Crystal & Space group & System & Theory & Remark & Result \\
\hline
Hf3Sb3TiZr3 & C2/m, no. 12 & - & ML-r²SCAN & - & predicted VBM–CBM gap 0.0 eV \\
ordered CeSn0.25Si0.75 & I4/mmm, no. 139 & - & ML-HSE06 & - & predicted VBM–CBM gap 0.0 eV \\
BaSr2F6 & I4/mmm & F vacancy, in the growth that favours it most & ML-r²SCAN with HSE06 band edges & further charges may be stable & ΔHf (EF = E_VBM + Eg/2) -2.1 eV \\
Pd3B/AlGaN2(10-10) & - & - & ML-r²SCAN with HSE06 band edges & this method failed a lab check & n-type barrier height 1.9 eV \\
Ag2AuBa8 & C2/m, no. 12 & - & ML-PBEsol & - & predicted VBM–CBM gap 0.0 eV \\
HfSiO4 covered by crystalline W3AlC4 & - & - & ML-r²SCAN & a learned potential made the glass; this method failed a lab check & effective work function 4.4 eV \\
Ba9V2Si6PdO27 & Fmmm & - & ML-r²SCAN+U and HSE06 & - & ion-clamped dielectric constant 3.2 \\
Nb3Ga2/Si(001) & - & - & ML-r²SCAN & - & interface energy E_int 0.9 J m⁻² \\
tetragonal BaTiO3(210) covered by Y2Ti2O7(100) & - & - & ML-r²SCAN+rVV10 with HSE06 band edges & - & valence band offset (film relative to the substrate) -0.8 eV \\
ErSi on O-terminated diamond(111) & - & - & ML-r²SCAN with HSE06 band edges & this method failed a lab check; 4f levels left out & n-type barrier height 3.3 eV \\
YIr/Cd2SeTe(110) & - & - & ML-r²SCAN & - & interface energy E_int -0.5 J m⁻² \\
Nd4O16Ta3V (1 0 0) & Pbca, no. 61 & - & ML-r²SCAN & - & surface formation energy 1.0 J m⁻² \\